Estimated by a model fitted to DFT

When Te on O's site next to interstitial H in alpha-Al2O3 [R-3c] is calculated with ML-HSE06 (remark: shallow levels aren't counted), the (3+/2+) CTL above the VBM is 1.35 eV.
We ran ML-r2SCAN on N-vacancy-assisted migration of N-site Mo in hexagonal tantalum(III) nitride (TaN) [P-6m2] (WC-type) and found that its migration barrier is 4.9 eV.
We ran surrogate r2SCAN on interstitial Ga (Ga_i) diffusion in rhombohedral lithium metatantalate (LiTaO3) [R3c] (rhombohedral, charge state +3) and found that its migration barrier is 1.89 eV.
We ran ML-predicted HSE06 on Sc on the Zr site next to Li on the Zr site (Sc_Zr–Li_Zr) in monoclinic hafnium zirconate (HfZrO4) [Pc] (long-range-ordered alloy) (remark: shallow levels aren't counted) and found that its (+/0) CTL above the VBM is 0.61 eV.
We ran ML-predicted HSE06 on P on Si's site next to interstitial Co in zinc-blende SiGe [F-43m] (an ordered alloy) (remark: shallow levels aren't counted) and found that its (+/0) CTL above the VBM is 0.85 eV.
We ran ML-estimated HSE06 on Sr on the Si site next to Al on the Si site (Sr_Si–Al_Si) in zircon-type ZrSiO4 and found that its binding energy Eb (isolated defects minus complex) for neutral pair from neutral constituents is 1.09 eV.
When Sr on the Zn site next to Li on the Zn site (Sr_Zn–Li_Zn) in wurtzite zinc monoxide is calculated with estimated HSE06, the binding energy Eb (isolated defects minus complex) for Li_Zn (q = -1) + Sr_Zn (q = 0) -> (Li_Zn-Sr_Zn) (q = -1) is 0.1 eV.
When Li on the Si site next to C on the O site (Li_Si–C_O) in low quartz (silicon(IV) oxide) is calculated with ML-predicted HSE06, the binding energy Eb (isolated defects minus complex) for Fermi level at the conduction band minimum is -4.06 eV.
When interstitial Bi (Bi_i) diffusion in hexagonal gallium mononitride (GaN) [P63mc] (wurtzite, charge state +3) is calculated with surrogate r2SCAN, the migration barrier is 1.54 eV.
We ran ML-HSE06 on Te on the N site next to Mn on the Si site (Te_N–Mn_Si) in β-trisilicon tetranitride (remark: shallow levels aren't counted) and found that its (+/0) CTL above the VBM is 1.59 eV.
We ran ML-predicted HSE06 on the Li interstitial next to the Li interstitial (Li_i–Li_i) in cubic calcium difluoride (CaF2) [Fm-3m] (remark: shallow levels aren't counted) and found that its (2+/0) CTL below the CBM is 1.3 eV.
We ran surrogate HSE06 on B on N's site next to P on N's site in h-BN [P63/mmc] and found that its binding energy Eb (isolated defects minus complex) for B_N (q = -2) + P_N (q = 0) -> (B_N-P_N) (q = -2) is 0.69 eV.